Output of a DFT surrogate for possibly hypothetical materials (not calculations).

a SrZrO3/LaY0.75In0.25O3 heterostructure grown on PbHf0.75Sn0.25O3(001) was studied in an ML model of a dielectric-dependent hybrid + spin-orbit coupling (remark: this method failed a lab check), where its valence-band edge of SrZrO3 above that of LaIn0.25Y0.75O3 equals -0.47 eV. Palladium dissolved at low concentration in hexagonal Ru [P63/mmc, no. 194] was studied in ML-r2SCAN, where its solution energy referenced to the solute's elemental chemical potential equals 0.72 eV. Within an ML model of a learned potential, melt-quenched amorphous 57SiO2–30MgO–13SrO (mol%) is found to have a density (d) of 2.81 g/cm³. Within an ML model of a dielectric-dependent hybrid + spin-orbit coupling, a Sr0.5Ba0.5TiO3/PbTiO3 heterostructure grown on PbTiO3(001) (remark: this method failed a lab check) is found to have a valence-band edge of Ba0.5Sr0.5TiO3 above that of PbTiO3 of -0.86 eV.